the MnP-type PtSi(011)/Fe(110) interface was studied in ML-r²SCAN+rVV10 (remark: this method failed a lab check), where its work of separation (WoS) equals 3.49 J/m^2.

the rock salt-type NaF(001)/Os(0001) interface was studied in ML-r²SCAN+rVV10 (remark: this method failed a lab check), where its work of separation (WoS) equals 0.42 J/m^2.